Estimated by a model fitted to DFT

surrogate r2SCAN+rVV10 gives Ir(001) on V-ended V3Si(111) (A15 structure) (remark: this method has passed no lab check, and failed one on pairs that react) a work of separation (WoS) of 6.09 J m⁻².

surrogate r2SCAN+rVV10 gives Nb$_2$O$_5$ (100) with a BaCu$_2$O$_2$ (100) overlayer a work of interfacial separation of 1.5 J m⁻².

surrogate r2SCAN+rVV10 predicts that cubic C (100) with a Cu$_3$Au (100) overlayer (remark: this method failed a lab check: work of separation) has a work of interfacial separation of 4.01 J m⁻².

surrogate r2SCAN+rVV10 gives Hf$_2$Si (101) with a HoMg (100) overlayer a work of interfacial separation of 2.69 J m⁻².

surrogate r2SCAN+rVV10 predicts that LiGa (100) with a Nb$_2$C (201) overlayer has a work of interfacial separation of 2.96 J m⁻².

surrogate r2SCAN+rVV10 predicts that InGaSb$_2$ (001) [zincblende (100)] with a TmTl (110) overlayer (remark: this method failed a lab check: work of separation) has a work of interfacial separation of 1.5 J m⁻².

surrogate r2SCAN+rVV10 predicts that PdHg (101) with a Mn$_2$Au (103) overlayer has a work of interfacial separation of 2.31 J m⁻².

surrogate r2SCAN+rVV10 predicts that CuMnAs (001) with a MoSi$_2$ (001) overlayer has a work of interfacial separation of 3.23 J m⁻².